* anti-bixbyite Mg3P2, oxygen substituting for phosphorus (O_P): ML-HSE06 (remark: further charges may be stable) transition level above valence band (0/-1) 2.19 eV
* Cu2MgSiSeS3 (Cm), Li on Mg's site: ML-HSE06 (remark: further charges may be stable) transition level above valence band (0/-1) 0.14 eV
* AgC3N2H6S (#2), selenium substituting for nitrogen (Se_N): ML-HSE06 (remark: further charges may be stable) transition level above valence band (0/-1) 2.98 eV
* BaAuSF (#67), potassium substituting for barium (K_Ba): ML-HSE06 (remark: further charges may be stable) transition level above valence band (0/-1) 0.00 eV
* GaSe (#194), nitrogen substituting for selenium (N_Se): ML-HSE06 (remark: further charges may be stable) transition level above valence band (0/-1) 0.24 eV
* BY7O12 (#15), nitrogen substituting for oxygen (N_O): ML-HSE06 (remark: further charges may be stable) transition level above valence band (0/-1) 2.13 eV
* SrGd2Nb2O9 (#36), hafnium substituting for niobium (Hf_Nb): ML-r2SCAN with HSE06 band edges (remark: further charges may be stable) transition level above valence band (0/-1) 0.92 eV
* RbCeZnSe3 (#63), nitrogen substituting for selenium (N_Se): ML-r2SCAN+rVV10 with HSE06 band edges (remark: further charges may be stable) transition level above valence band (0/-1) 1.25 eV
* CsNbB2O6 (#31), tungsten substituting for niobium (W_Nb): ML-r2SCAN with HSE06 band edges (remark: further charges may be stable) transition level above valence band (0/-1) 4.33 eV
* BaSnF6 (#148), nickel substituting for tin (Ni_Sn): ML-HSE06 (remark: further charges may be stable) transition level above valence band (0/-1) 3.11 eV
* Ag3NbS4 (P-43m), Ni on Nb's site: ML-HSE06 (remark: further charges may be stable) transition level above valence band (0/-1) 0.72 eV
* InB2Sb3 (#9), magnesium substituting for indium (Mg_In): ML-r2SCAN+rVV10 with HSE06 band edges (remark: further charges may be stable) transition level above valence band (0/-1) 0.00 eV
* PbS2 (#115), aluminum substituting for lead (Al_Pb): ML-r2SCAN+rVV10 with HSE06 band edges (remark: further charges may be stable) transition level above valence band (0/-1) 0.58 eV
* KTcO4 (I41/a), Mo on Tc's site: ML-r2SCAN with HSE06 band edges (remark: further charges may be stable) transition level above valence band (0/-1) 2.52 eV
* Ca4ScTaO8 (#65), tungsten substituting for tantalum (W_Ta): ML-HSE06 (remark: further charges may be stable) transition level above valence band (0/-1) 4.35 eV
* Y2WO6 (#19), niobium substituting for tungsten (Nb_W): ML-DD-RSH-CAM (remark: further charges may be stable) transition level above valence band (0/-1) 2.16 eV
* Rb3K2AuSb2 (#166), sodium substituting for potassium (Na_K): ML-r2SCAN with HSE06 band edges (remark: further charges may be stable) transition level above valence band (0/-1) 1.71 eV
* Ca2SiO4 (#139), lithium substituting for calcium (Li_Ca): ML-HSE06 (remark: further charges may be stable) transition level above valence band (0/-1) 0.40 eV
* barylite-1O (BaBe2Si2O7), nickel substituting for beryllium (Ni_Be): ML-HSE06 (remark: further charges may be stable) transition level above valence band (0/-1) 5.08 eV
* CsTaOCl4 (#5), missing tantalum atom (V_Ta): ML-r2SCAN with HSE06 band edges (remark: further charges may be stable) transition level above valence band (0/-1) 2.00 eV
* CsHoCdTe3 (#63), vanadium substituting for holmium: ML-r2SCAN+rVV10 with HSE06 band edges (remark: further charges may be stable; 4f levels left out) transition level above valence band (0/-1) 0.99 eV
* Ba3Sc4O9 (#166), lanthanum substituting for barium (La_Ba): ML-r2SCAN with HSE06 band edges (remark: further charges may be stable) transition level above valence band (0/-1) 4.59 eV
* Rb2Ce2US6 (C2/m), Sr on Rb's site: ML-r2SCAN with HSE06 band edges (remark: further charges may be stable) transition level above valence band (0/-1) 2.59 eV
* Ag3Sn2Ge3P6 (#217), oxygen substituting for phosphorus (O_P): ML-HSE06 (remark: further charges may be stable) transition level above valence band (0/-1) 0.13 eV
* Zr2ON2 (#36), nitrogen-on-oxygen antisite (N_O): ML-HSE06 (remark: further charges may be stable) transition level above valence band (0/-1) 0.56 eV
* Na9Li3Al4F24 (#5), zinc substituting for aluminum (Zn_Al): ML-DD-RSH-CAM (remark: further charges may be stable) transition level above valence band (0/-1) 4.90 eV
* Cs2Tl2IrO4 (#12), chlorine substituting for oxygen (Cl_O): ML-r2SCAN+rVV10 with HSE06 band edges (remark: further charges may be stable) transition level above valence band (0/-1) 1.32 eV
* ordered Mg0.8Cd0.2S (#119), lithium substituting for magnesium (Li_Mg): ML-r2SCAN with HSE06 band edges (remark: further charges may be stable) transition level above valence band (0/-1) 1.07 eV
* ordered Cd0.75Mg0.25O (#31), missing magnesium atom (V_Mg): ML-HSE06 (remark: further charges may be stable) transition level above valence band (0/-1) 1.28 eV
* Mg8TaP3N12 (#4), tantalum-on-magnesium antisite (Ta_Mg): ML-HSE06 (remark: further charges may be stable) transition level above valence band (0/-1) 3.94 eV